Estimated by a model fitted to DFT

* Mo2C(111) (Pbcn)/Ti5Se4(110) (I4/m) stack: ML-estimated r²SCAN+rVV10 work of separation 2.46 J/m^2
* LiPd(0001) (P-6m2)/MgSiN2(100) (Pna2_1) stack: ML-estimated r²SCAN+rVV10 (remark: this method failed a lab check: work of separation) work of separation 1.96 J/m^2
* Pbcn Mo2C(010) on Fd-3m LaRu2(111): ML-estimated r²SCAN+rVV10 work of separation 3.71 J/m^2
* Pm-3m BaSnO3(110) on Pnma SrZrO3(001): ML-estimated r²SCAN+rVV10 work of separation 3.26 J/m^2
* MnPd(001) (P4/mmm)/Cr(100) (Im-3m) stack: ML-estimated r²SCAN+rVV10 work of separation 4.43 J/m^2
* Ti5Si4(100) (P4_12_12)/ZrSiO4(100) (I4_1/amd) stack: ML-estimated r²SCAN+rVV10 (remark: this method failed a lab check: work of separation) work of separation 1.59 J/m^2
* LiPd(10-11) (P-6m2)/RuGa2(010) (Fddd) stack: ML-estimated r²SCAN+rVV10 (remark: this method failed a lab check: work of separation) work of separation 2.64 J/m^2
* SrMg(110) (Pm-3m)/MgSiAs2(100) (I-42d) stack: ML-estimated r²SCAN+rVV10 (remark: this method failed a lab check: work of separation) work of separation 1.85 J/m^2
* TiC(100) (Fm-3m)/CuTe(001) (Pmmn) stack: ML-estimated r²SCAN+rVV10 work of separation 0.52 J/m^2
* Cu(001) on MoSi2(101) (molybdenum disilicide structure): ML-estimated r²SCAN+rVV10 (remark: this method has passed no lab check, and failed one on pairs that react) work of separation 3.31 J/m^2
* Zr3Te(110) (I-4)/Sr2Ta2O7(010) (Cmcm) stack: ML-estimated r²SCAN+rVV10 (remark: this method failed a lab check: work of separation) work of separation 1.55 J/m^2
* NdMg2(100) (Fd-3m)/AlSb(110) (F-43m) stack: ML-estimated r²SCAN+rVV10 (remark: this method failed a lab check: work of separation) work of separation 1.61 J/m^2
* Hf5Al3N(10-10) (P6_3/mcm)/AgCuS(010) (Cmcm) stack: ML-estimated r²SCAN+rVV10 (remark: this method failed a lab check: work of separation) work of separation 2.93 J/m^2
* CoSn2(100) (I4/mcm)/HoTl(111) (Pm-3m) stack: ML-estimated r²SCAN+rVV10 work of separation 2.16 J/m^2
* P4/mmm BaNb7O9(001) on P63/mmc Ta2GaC(0001): ML-estimated r²SCAN+rVV10 work of separation 2.03 J/m^2
* Si(110) (Fd-3m)/PbTiO3(100) (P4mm) stack: ML-estimated r²SCAN+rVV10 work of separation 1.39 J/m^2
* ErMg(110) (Pm-3m)/ZnTe(110) (F-43m) stack: ML-estimated r²SCAN+rVV10 (remark: this method failed a lab check: work of separation) work of separation 1.63 J/m^2
* I4/mmm La2BiO2(101) on P-4m2 InGaAs2(100) [zincblende (110)]: ML-estimated r²SCAN+rVV10 (remark: this method failed a lab check: work of separation) work of separation 0.81 J/m^2
* Pnma IrSi(101) on P3121 IrGe4(0001): ML-estimated r²SCAN+rVV10 work of separation 2.49 J/m^2
* YF3(010)/K(110) interface: ML-estimated r²SCAN+rVV10 (remark: this method failed a lab check: a work of adhesion's change between two substrates) work of separation 0.4 J/m^2
* MoO2(100) (P4_2/mnm)/Ru7B3(0001) (P6_3mc) stack: ML-estimated r²SCAN+rVV10 work of separation 2.37 J/m^2
* LaTaO4(100) (P2_1/c)/NaMgF3(001) (Pnma) stack: ML-estimated r²SCAN+rVV10 work of separation 0.9 J/m^2
* Mo2C(010) (Pbcn)/ZrH2(101) (I4/mmm) stack: ML-estimated r²SCAN+rVV10 work of separation 3.09 J/m^2
* Zr5Si3(10-10) (P6_3/mcm)/HoAs(100) (Fm-3m) stack: ML-estimated r²SCAN+rVV10 work of separation 2.18 J/m^2
* IrSi(011) (Pnma)/Pb2O3(10-2) (P2_1/c) stack: ML-estimated r²SCAN+rVV10 (remark: this method failed a lab check: work of separation) work of separation 2.37 J/m^2
* MnO2(100) (P4_2/mnm)/La2SiO5(010) (P2_1/c) stack: ML-estimated r²SCAN+rVV10 work of separation 1.15 J/m^2
* Tc(10-11) (P6_3/mmc)/TiN(100) (Fm-3m) stack: ML-estimated r²SCAN+rVV10 work of separation 3.03 J/m^2
* Ni(111) (Fm-3m)/Y5Ge3(0001) (P6_3/mcm) stack: ML-estimated r²SCAN+rVV10 work of separation 3.01 J/m^2
* ZrRh3(110) (Pm-3m)/Ti(0001) (P6_3/mmc) stack: ML-estimated r²SCAN+rVV10 work of separation 5.75 J/m^2
* Fm-3m ThN(100) on Cmcm NaAlF4(010): ML-estimated r²SCAN+rVV10 (remark: this method failed a lab check: work of separation) work of separation 0.85 J/m^2
* YIr2(111) (Fd-3m)/LaMg2(111) (Fd-3m) stack: ML-estimated r²SCAN+rVV10 work of separation 3.29 J/m^2
* I4/mcm Mo5Ge3(100) on Im-3m V(100): ML-estimated r²SCAN+rVV10 work of separation 3.7 J/m^2